Estimates, from a fitted model

Table. ML-estimated lattice constant c [angstroms].
K₂MnH₄ (space group No. 139) is 13.6
BaZnIn (space group No. 194) is 10.0
ordered BrC₃Cd₀.₅Hg₁.₅N₃Se₃ (space group No. 161) is 8.5
CaSiBr₆ (space group No. 148) is 17.7
CePd₂Au₃ (space group No. 191) is 3.94
La₀.₃₃₇₅Ag₀.₆₅Bi₀.₁₁₂₅I₂ (space group No. 166) is 18.8
SrZnSbF (space group No. 129) is 9.1
LuZr₆Ge₆ (space group No. 191) is 7.0
DyORh (space group No. 189) is 4.04
Nd₀.₉Ho₀.₁Cu₁.₀₆As₂ (space group No. 129) is 10.2
YBaCo₂.₄₃Fe₁.₅₇O₇ (space group No. 159) is 10.0
Ca(CdN)2 (space group I4/mcm) is 7.0
DyCd₂As₂ (space group No. 139) is 8.8
NdNaSe2 (space group R-3m) is 21.2
Eu₂Si₂CoO₇ (space group No. 113) is 5.4
Mn₁.₁₆Ni₀.₈₄Ga (space group No. 194) is 5.3
Ta₄GeC (space group No. 124) is 6.5
Rb₂Se₃MnO₁₁ (space group No. 167) is 16.8
Sr₃Dy₂O₅Cl₂ (space group No. 139) is 20.6
Na₅Co₂Se₅ (space group No. 107) is 8.2
ScAlNiO₄ (space group No. 166) is 15.4
Pb₂.₉₉Co₀.₀₁O₄ (space group No. 135) is 6.6
NiIF (space group No. 129) is 11.5
BaGeCu (space group P63/mmc) is 11.5